Estimated by a model fitted to DFT

compound	symmetry	case	theory	result
monoclinic HfO2	-	potassium atom at an interstitial site paired with an extra, interstitial lithium atom	estimated HSE06	binding energy (positive if they attract) (K_i(+1) + Li_i(-1) → K_i–Li_i(0)) 0.62 eV
hafnon (HfSiO4)	-	nearest-neighbor pair of a sodium atom occupying a silicon site and molybdenum on the hafnium site	estimated HSE06	binding energy (attraction positive) for Mo_Hf(+2) + Na_Si(-1) → Mo_Hf–Na_Si(+1) 1.49 eV
3C-SiC	F-43m	one Y atom in place of a host C atom in the first coordination shell of a vacancy on the Si sublattice	ML-estimated HSE06	energy gain upon Y_C(+2) + v_Si(0) → Y_C–v_Si(+2) 5.19 eV
wurtzite GaN	P63mc	extra, interstitial lithium atom beside a fluorine interstitial	ML-HSE06	complex binding energy, F_i(-1) + Li_i(+1) → F_i–Li_i(0) 0.91 eV
bixbyite In2O3	-	Sc replacing an In atom next to a Fe_i interstitial	surrogate HSE06	complex binding energy for total charge +3 0.27 eV
cubic diamond (C)	-	nearest-neighbor pair of Si at a C site and Pt on the C site	ML-estimated HSE06	binding energy with pair and constituents neutral -0.32 eV
wurtzite BeO	P63mc	nearest-neighbour pair of substitutional La on the Be site and the V_O defect	ML-estimated HSE06	binding energy (positive if they attract) (La_Be(-1) + v_O(-2) → La_Be–v_O(-3)) 5.62 eV
zinc-blende AlAs	-	complex of a Mo atom occupying an Al site and a vacant Al site	surrogate HSE06	binding energy when E_F lies at the conduction band's bottom 0.18 eV
2H-AlN	-	complex of iron replacing an aluminum atom and substitutional magnesium on the aluminum sublattice	ML-estimated HSE06	energy gain upon Fe_Al(0) + Mg_Al(-1) → Fe_Al–Mg_Al(-1) 0.08 eV
β-Ga2O3	-	Na_Ga-C_i pair	ML-estimated HSE06	energy lowering upon pairing, Na_Ga(-2) + C_i(+2) → Na_Ga–C_i(0) 2.33 eV
β-Si3N4	P63/m	nearest-neighbour configuration of the Ga-on-N substitution and a single H interstitial	ML-HSE06	binding energy (positive if they attract) (Ga_N(0) + H_i(-1) → Ga_N–H_i(-1)) 1.22 eV
cubic Sc2O3	-	complex of carbon replacing an oxygen atom and gallium replacing a scandium atom	ML-HSE06	pair binding energy for a Fermi level at mid-gap 1.72 eV
α-Al2O3	-	As on O's site next to interstitial O	surrogate HSE06	binding energy, neutral complex from neutral partners 1.52 eV
Hf0.5Zr0.5O2 in hafnia's polar orthorhombic form, with Hf and Zr in alternate (001) planes	-	As_Hf-Cd_Hf complex	estimated HSE06	binding energy of the neutral pair 3.33 eV
monoclinic ZrO2	-	Si replacing a Zr atom paired with interstitial H	estimated HSE06	charge-conserving binding energy for Si_Zr(0) + H_i(+1) → Si_Zr–H_i(+1) 0.7 eV
diamond cubic Si	-	complex of substitutional S on the Si sublattice and a Fe atom at an interstitial site	surrogate HSE06	Fermi-level-dependent binding energy at the valence band's top -0.22 eV
zinc-blende GaAs	-	nearest-neighbour configuration of the Mo_Ga substitutional defect and the Na-on-Ga substitution	ML-HSE06	charge-neutral pair binding energy 1.66 eV
crystalline InGaZnO4, with Ga and Zn ordered in rows	-	Ca on In's site next to Sn on In's site	ML-estimated HSE06	binding energy of the 0 complex 0.4 eV
SiGe, ordered as zinc blende (the real alloy is random)	-	C on Si's site next to interstitial Cu	ML-estimated HSE06	binding energy for C_Si(0) + Cu_i(+1) → C_Si–Cu_i(+1) 0.21 eV
zinc-blende InP	-	Y_In substitutional defect with one Cd atom in place of a host In atom as its nearest neighbour	ML-estimated HSE06	binding energy for Cd_In(-1) + Y_In(0) → Cd_In–Y_In(-1) 0.01 eV
cubic BN	-	C_N-Cr_i pair	surrogate HSE06	energy gain upon C_N(-1) + Cr_i(0) → C_N–Cr_i(-1) 0.59 eV
2H-WS2	-	single I atom replacing S directly beside an extra Mn atom between lattice sites	ML-HSE06	binding energy at E_F = the valence band's top -1.17 eV
zinc-blende ZnSe	-	Sc on the Zn sublattice paired with F on the Se sublattice at nearest-neighbour distance	ML-predicted HSE06	defect-pair binding energy for F_Se(+1) + Sc_Zn(+1) → F_Se–Sc_Zn(+2) -0.11 eV
zincite (ZnO)	-	B on Zn's site next to F on O's site	ML-predicted HSE06	binding energy for B_Zn(+1) + F_O(+1) → B_Zn–F_O(+2) -0.25 eV